ML-DFT-r2SCAN gives Be3Cd2Si5As10 in I-4 (temp. 300 K) a phonon thermal diffusivity D_ph of 9 mm²/s.
ML-DFT-r2SCAN predicts that Ag5Sn3Pt2Au in P2_1 has a minimum plasma energy ħω_p of 4.1 eV.
ML-r2SCAN+U+rVV10 shifted to the HSE06 gap predicts that CsCoMo2O8 in C2/m has a Δn (long-wavelength limit) of 0.04.
ML-DFT-r2SCAN predicts that YPd4Pt in C2/m has a Ranganathan–Ostoja-Starzewski anisotropy index of 1.0.
ML-DFT-r2SCAN gives Hg2BeWN4 in I-42m a highest thickness coupling coefficient k_t² of 0.4 %.
ML-r2SCAN shifted to the HSE06 gap gives AgSrF6 in P-1 a long-wavelength index of refraction of 2.0.
ML-r2SCAN+U predicts that BaNbIrO6 in P312 has a vib. free energy (100 K) of 59 meV atom⁻¹.
ML-r2SCAN+rVV10 and r2SCAN predicts that Si2H2O4Cd in P2_12_12_1 has a thin-film piezo coefficient e31f (max.) of 0.19 C/m2.